| compound | space group | theory | static permittivity |
|---|---|---|---|
| rhombohedral Be₂(BO₃)F | R3̄c | ML-r2SCAN meta-GGA | 4.30 |
| Te2Br | P21 | ML-r²SCAN and r²SCAN+rVV10 | 22.4 |